Surrogate-model predictions

ZB gallium(III) arsenide, Ca replacing Ga paired with C replacing Ga; estimated HSE06; complex binding energy (positive means attraction) for Fermi level in the middle of the gap 0.75 eV